Source of all values: a machine-learned model estimating the named method's output, not calculations or measurements. Some random noise has been added.

The predicted relaxed interfacial work of separation for Pt(111)/Pt-ended PtCoO2(0001) with fluorine at a dose of 8.3e14 cm^-2 between film and substrate (remark: this method has passed no lab check, and failed one on pairs that react), using ML-predicted r2SCAN+rVV10, is about 1.8 J/m^2.
Note on Au(111) in contact with LiNbO3(11-20) across an interface containing a sheet density of 4.9e14 chlorine atoms per cm² (remark: not checked against measurements): relaxed work of separation (cost per unit area of detaching the film, with the impurity on the more favourable face) with ML-predicted DFT-r2SCAN is about 0.1 J/m^2.
[ML-predicted r2SCAN+rVV10] The relaxed separation work for a layer of TiN(001) on a substrate of HfSi(111) with 1/3 ML of chromium sandwiched between them (remark: this method has passed no lab check, and failed one on pairs that react) is 2.7 J/m^2.
We report the ML-predicted DFT-r2SCAN interfacial work of separation for TiN(001) on RuSi(110) with 0.54 ML of nitrogen trapped beneath the film (remark: not checked against measurements) as about 0.9 J/m^2.
Note on Au(111) on O-ended PtCoO2(0001) with nitrogen at a dose of 2.1e14 cm^-2 trapped beneath the film (remark: not checked against measurements): relaxed work of separation with ML-predicted DFT-r2SCAN is 0.69 J/m^2.
